ML-r²SCAN+rVV10 gives Ga3 P1 Se3 (space group Pmn21) an estimated band gap of 0.99 eV.
ML-r²SCAN predicts that O6 Sn1 Ta1 Tb1 (space group P312) has a mean lattice thermal conductivity with one isotope of each element at 300 K by the Boltzmann equation in r2SCAN of 8.3 W/(m K).